ML estimates for materials that may not exist (not simulated directly).

With ML-r²SCAN with HSE06's shift, we obtain for amorphous Ti45La29Al26 oxide (remark: a learned potential made the glass; this method failed a lab check) an estimated Tauc optical gap of 4.46 eV.
With ML-r²SCAN with HSE06's shift, we obtain for a-SnAlOxNy (Sn:Al = 85:15, O:N = 68:32) (remark: a learned potential made the glass; this method failed a lab check) an estimated Tauc optical gap of 2.12 eV.
Calculations on a-Si₀.₀₈As₀.₅Te₀.₀₉Se₀.₃₃ with ML-r²SCAN with HSE06's shift (remark: a learned potential made the glass; this method failed a lab check) yield an estimated Tauc optical gap of 1.23 eV.
With ML-r²SCAN with HSE06's shift, we obtain for a-AlSiOxNy (Al:Si = 66:34, O:N = 89:11) (remark: a learned potential made the glass; this method failed a lab check) an estimated Tauc optical gap of 5.66 eV.
Calculations on a-Ga₀.₆₅Si₀.₂₈La₀.₀₇O₁.₆₄ with ML-r²SCAN with HSE06's shift (remark: a learned potential made the glass; this method failed a lab check) yield an estimated Tauc optical gap of 4.43 eV.
Calculations on a-Si₀.₄₇B₀.₂₉P₀.₂₄O₁.₉₇₅ with ML-r²SCAN with HSE06's shift (remark: a learned potential made the glass; this method failed a lab check) yield an estimated Tauc optical gap of 7.83 eV.
Calculations on amorphous B48Y44Al8 oxide with ML-r²SCAN with HSE06's shift (remark: a learned potential made the glass; this method failed a lab check) yield an estimated Tauc optical gap of 6.36 eV.
Calculations on a-Ge₀.₂₃Te₀.₅₁Se₀.₂₆ with ML-r²SCAN with HSE06's shift (remark: a learned potential made the glass; this method failed a lab check) yield an estimated Tauc optical gap of 0.85 eV.
With ML-r²SCAN with HSE06's shift, we obtain for a-In₀.₅₂Sn₀.₂₇Zn₀.₁₅W₀.₀₆O₁.₆₅ (remark: a learned potential made the glass; this method failed a lab check) an estimated Tauc optical gap of 2.53 eV.
Calculations on amorphous Ta78Ge18Ga4 oxide with ML-r²SCAN with HSE06's shift (remark: a learned potential made the glass; this method failed a lab check) yield an estimated Tauc optical gap of 4.78 eV.
With ML-r²SCAN with HSE06's shift, we obtain for a-GeBOxNy (Ge:B = 90:10, O:N = 85:15) (remark: a learned potential made the glass; this method failed a lab check) an estimated Tauc optical gap of 4.12 eV.
Calculations on a-Te₀.₅₅Nb₀.₃₉Al₀.₀₆O₂.₁₆₅ with ML-r²SCAN with HSE06's shift (remark: a learned potential made the glass; this method failed a lab check) yield an estimated Tauc optical gap of 3.69 eV.
With ML-r²SCAN with HSE06's shift, we obtain for a-W₀.₇₃Hf₀.₂₇O₂.₇₃ (remark: a learned potential made the glass; this method failed a lab check) an estimated Tauc optical gap of 4.13 eV.
Calculations on a-Ba₀.₈₃Si₀.₁₇O₁.₁₇ with ML-r²SCAN with HSE06's shift (remark: a learned potential made the glass; this method failed a lab check) yield an estimated Tauc optical gap of 4.03 eV.
Calculations on a-Nb₀.₆₄Zr₀.₃₆O₂.₃₂ with ML-r²SCAN with HSE06's shift (remark: a learned potential made the glass; this method failed a lab check) yield an estimated Tauc optical gap of 4.26 eV.
Calculations on a-Ti₀.₆Bi₀.₃₆Ba₀.₀₄O₁.₇₈ with ML-r²SCAN with HSE06's shift (remark: a learned potential made the glass; this method failed a lab check) yield an estimated Tauc optical gap of 3.67 eV.
With ML-r²SCAN with HSE06's shift, we obtain for a-Ga₀.₁₂Te₀.₃₃Se₀.₅₅ (remark: a learned potential made the glass; this method failed a lab check) an estimated Tauc optical gap of 0.80 eV.
Calculations on a-Si₀.₄₆Ga₀.₄₁W₀.₁₃O₁.₉₂₅ with ML-r²SCAN with HSE06's shift (remark: a learned potential made the glass; this method failed a lab check) yield an estimated Tauc optical gap of 4.68 eV.
With ML-r²SCAN with HSE06's shift, we obtain for a-Nb₀.₇₄Ta₀.₂₆O₂.₅ (remark: a learned potential made the glass; this method failed a lab check) an estimated Tauc optical gap of 4.20 eV.
With ML-r²SCAN with HSE06's shift, we obtain for a-Sb₀.₁₄Te₀.₆₈Se₀.₁₈ (remark: a learned potential made the glass; this method failed a lab check) an estimated Tauc optical gap of 0.57 eV.
With ML-r²SCAN with HSE06's shift, we obtain for a-Zr₀.₆₈Ga₀.₃₂O₁.₈₄ (remark: a learned potential made the glass; this method failed a lab check) an estimated Tauc optical gap of 5.11 eV.
Calculations on a-Ba₀.₃₇Si₀.₃₃Ge₀.₃O₁.₆₃ with ML-r²SCAN with HSE06's shift (remark: a learned potential made the glass; this method failed a lab check) yield an estimated Tauc optical gap of 5.19 eV.
Calculations on a-Ge₀.₂₅Te₀.₄₂Se₀.₃₃ with ML-r²SCAN with HSE06's shift (remark: a learned potential made the glass; this method failed a lab check) yield an estimated Tauc optical gap of 0.91 eV.
With ML-r²SCAN with HSE06's shift, we obtain for a-As₀.₁₃Se₀.₈₇ (remark: a learned potential made the glass; this method failed a lab check) an estimated Tauc optical gap of 1.48 eV.
Calculations on a-Si₀.₄₄Ti₀.₃₂Nb₀.₂₄O₂.₁₂ with ML-r²SCAN with HSE06's shift (remark: a learned potential made the glass; this method failed a lab check) yield an estimated Tauc optical gap of 4.46 eV.
Calculations on a-Ti₀.₅₄Pb₀.₄₆O₁.₅₄ with ML-r²SCAN with HSE06's shift (remark: a learned potential made the glass; this method failed a lab check) yield an estimated Tauc optical gap of 3.52 eV.
Calculations on a-Ge₀.₁Si₀.₄₄Sb₀.₀₄Se₀.₄₂ with ML-r²SCAN with HSE06's shift (remark: a learned potential made the glass; this method failed a lab check) yield an estimated Tauc optical gap of 1.45 eV.
Calculations on a-SiPOxNy (Si:P = 86:14, O:N = 28:72) with ML-r²SCAN with HSE06's shift (remark: a learned potential made the glass; this method failed a lab check) yield an estimated Tauc optical gap of 4.84 eV.
With ML-r²SCAN with HSE06's shift, we obtain for a-Hf₀.₈₆Si₀.₁₁Al₀.₀₃O₁.₉₈₅ (remark: a learned potential made the glass; this method failed a lab check) an estimated Tauc optical gap of 5.59 eV.
Calculations on amorphous Y44Ti32Sc24 oxynitride with 38% N with ML-r²SCAN with HSE06's shift (remark: a learned potential made the glass; this method failed a lab check) yield an estimated Tauc optical gap of 3.37 eV.
With ML-r²SCAN with HSE06's shift, we obtain for amorphous Si73La27 oxynitride with 50% N (remark: a learned potential made the glass; this method failed a lab check) an estimated Tauc optical gap of 4.53 eV.
Calculations on a-Te₀.₇₆Al₀.₂₄O₁.₈₈ with ML-r²SCAN with HSE06's shift (remark: a learned potential made the glass; this method failed a lab check) yield an estimated Tauc optical gap of 3.71 eV.